ML-r²SCAN+rVV10 gives Cu3Al (021) [Pmmn] with a Li (110) [Im-3m] overlayer (remark: this method failed a lab check) a work of separation (WoS) of 2.0 J/m2.

ML-HSE06 with spin-orbit coupling predicts that ordered BeTe0.75S0.25 [P-4m2, tetragonal] has an estimated band gap of 2.3 eV.

ML-r²SCAN+rVV10 predicts that the Pd (001)–Ta2C (01−11) interface (remark: this method failed a lab check) has an interfacial cleavage energy of 4.6 J/m2.

ML-r2SCAN meta-GGA gives Y2ScAlO6 [P42] (remark: without LO-TO splitting) a top zone-centre optical mode of 711 1/cm.